| crystal | space group | method | result |
|---|---|---|---|
| NaCu2O4 | I41/a | ML-DFT (r2SCAN) | J$_{s}$ 0.05 T |
| ZrNiSi$_{2}$ | Pnma, #62 | ML-DFT (r2SCAN) | spectral reflectance R(λ) at 450 nm 49 % |